Estimates for ideal, clean interfaces

With surrogate r2SCAN+rVV10, we obtain for Cmcm Zr3AlN(001) on Ibam SiSe2(110) (remark: this method failed a lab check: work of separation) an interface separation energy of 1.81 J m-2.